Machine-learning estimates, not calculations

- diamond cubic silicon, (Co<sub>i</sub> + Ni<sub>i</sub>) complex: ML-HSE06 complex binding energy ((Co<sub>i</sub>–Ni<sub>i</sub>) (q = +1) formed from Co<sub>i</sub> (q = +1) + Ni<sub>i</sub> (q = 0), > 0 is attractive) 0.11 eV
- HfZrO4 (Pc), Li on Zr's site next to interstitial O, an ordered alloy: estimated HSE06 complex binding energy (neutral defects, > 0 is attractive) 1.77 eV